Output of a DFT surrogate for known or invented materials (not calculations):

Task: estimate the ML-r2SCAN result for a (0001) slab of Al1 In4 Mg2 O1 (R-3m).
Answer: work function 4.0 eV

Task: estimate the ML-PBEsol result for a (10-17) slab of Al2 Y1 Zr1 (R-3m).
Answer: work function 3.5 eV

Task: estimate the ML-r2SCAN result for a (010) slab of Ir4 Mn3 Zn1 (Pmmm).
Answer: work function 4.7 eV

Q: What does ML-r2SCAN+rVV10 give for a (131) slab of Ga1 Ni3 Se2 Y6 (C2/m)?
A: The work function is 3.4 eV.